# ML-estimated volume resistivity of Hf2S2P: 107 μΩ cm

As discussed, the ML-estimated formation enthalpy of Y2V6SiTe7 is -0.76 eV per atom.

Bear in mind that CdSnSb2 has an ML-estimated static dielectric constant of 13.2.

LaBiS3 has an ML-estimated static relative permittivity of approximately 46.

One useful number: Hf6Sb2Ru has an ML-estimated resistivity of 36 μΩ·cm.

Ba2Na2In4O9 has an ML-estimated band gap of 5.04 eV.

Property summary for Re3Se4F: ML-estimated band-gap energy, 1.3 electron volts.

Properties of NbAgAs2S6
ML-estimated band-gap energy: 1.21 eV